Crystal & Symmetry & System & Theory & Remark & Result \\
\hline
Th2TiC2Se2 & I4/mmm & Th migration by the vacancy mechanism, path: the easiest & ML-r2SCAN on a learned potential's paths & - & migration barrier 2.62 eV \\
Pd(111) on BaO-ended BaZrO3(001) (cubic perovskite structure) & - & - & ML-r2SCAN+rVV10 & this method failed a lab check & work of separation 1.03 J/m² \\
rhombohedral DyO₂Rb & R3̄m & fluorine substitutional on oxygen & ML-HSE06 & further charges may be stable; 4f levels left out & transition level above valence band (+1/0) 5.13 eV \\
tetragonal AsCa₄PS & I4mm & - & ML-r²SCAN & - & electronic permittivity 6.75 \\